Machine-learning estimates, not calculations

{"formula": "bcc V(100) covered by fcc Pb(100)", "xc": "ML-estimated r2SCAN+rVV10", "work of separation [J/m²]": 2.16}